Estimates, from a fitted model

For each compound: ML-estimated transverse sound speed [km s⁻¹]; ML-estimated formation enthalpy [eV/atom]; ML-estimated characteristic Debye temperature [K]
DyCdAgP2: 2.38, -0.73, 267
SrGeSb2: 1.76, -0.51, 189
PdCo8: 2.99, -0.02, 421
Hf2TiCdSb2: 2.34, -0.58, 260
Ni2TiCoSb2: 2.76, -0.43, 337
Zr3Ti3Fe3Cu2: 2.79, -0.21, 344
MoC: 5.1, -0.19, 756
AlTi3BN: 5.5, -1.11, 727
Mn1.071Zn0.009Ag0.02S0.98O0.02: 2.62, -1.00, 308
CdSr2Sb2: 2.02, -0.90, 211
Nb3CoSe10: 2.03, -0.72, 224
F2 (#194): 1.40, -0.22, 156
Sm0.2Nb0.8C: 4.67, -0.67, 638
Ag3CaBa2P3: 2.61, -0.80, 266
TbCoSb: 2.41, -0.76, 280
V3Bi2P5O20: 3.16, -2.37, 429